ML-DFT (r2SCAN) gives Sn4ZnNi3Y2 (R-3) a shear modulus of 33 GPa.
ML-r2SCAN+U predicts that NiPRuO4F4 (P-31m) has a hole mass of 8 m_e.
ML-r2SCAN+U gives Np2CaSrO8 (C2/m) an energy of formation of -3.2 eV per atom.
ML-DFT (r2SCAN) predicts that Bi3Mn on amorphous SiO2 (remark: a learned potential made the glass) has a unrelaxed work of separation of 0.0 J/m².